At the ML-HSE06 level, CaMg2Ga2N4 (space group P4/m) shows a static dielectric constant of 17.9.